Machine-learning estimates for possibly hypothetical materials.

B$_{6}$O$_{3}$As$_{4}$ (P31m, #157); ML-r²SCAN; bulk elastic modulus: 71 GPa
KBa$_{2}$F$_{5}$ (P2$_{1}$/c, #14); ML-r²SCAN; bulk elastic modulus: 45.0 GPa
Cr4GeSe8 (F-43m); ML-r²SCAN; bulk elastic modulus: 53 GPa
PtHfTiO$_{6}$ (P312, #149); ML-r²SCAN+U; bulk elastic modulus: 222 GPa
Hf$_{6}$Ni$_{7}$Sn$_{16}$ (C2, #5); ML-r²SCAN; bulk elastic modulus: 110 GPa
RhGa8 (C2/m); ML-r²SCAN; bulk elastic modulus: 79 GPa
MnInF$_{5}$ (Pbam, #55); ML-r²SCAN+U; bulk elastic modulus: 76 GPa
Li$_{4}$Ca(BSe$_{3}$)$_{2}$ (Pnnm, #58); ML-r²SCAN; bulk elastic modulus: 28.8 GPa